Machine-learning estimates, not calculations

m-HfO2, Zr on Hf's site next to interstitial H
functional: ML-HSE06
binding energy with pair and constituents neutral: 0.21 eV

3C-SiC (F-43m), vacant Si site beside Bi replacing a C atom
functional: ML-predicted HSE06
reaction energy gain for Bi_C(+1) + v_Si(0) → Bi_C–v_Si(+1): 4.14 eV

β-Ga2O3, nearest-neighbor pair of a gallium interstitial and a titanium atom occupying a gallium site
functional: ML-predicted HSE06
neutral binding energy: 0.29 eV

α-quartz SiO2 (P3221), complex of interstitial Fe and substitutional Al on the Si site at nearest-neighbour separation
functional: estimated HSE06
binding energy (Fermi level at mid-gap): 1.38 eV

wurtzite GaN (P63mc), one O atom in an interstitial position paired with Li substituting for Ga at nearest-neighbour distance
functional: estimated HSE06
neutral binding energy: 2.05 eV

Hf0.5Zr0.5O2 in hafnia's polar orthorhombic form, with Hf and Zr in alternate (001) planes, Te replacing an O atom beside a Re atom occupying a Hf site
functional: ML-predicted HSE06
energy released by the reaction Re_Hf(-2) + Te_O(0) → Re_Hf–Te_O(-2): 1.33 eV

θ-Al2O3, complex of a single Mg atom replacing Al and substitutional I on the O site at nearest-neighbour separation
functional: ML-estimated HSE06
fixed-charge binding energy for I_O(+1) + Mg_Al(-1) → I_O–Mg_Al(0): 0.99 eV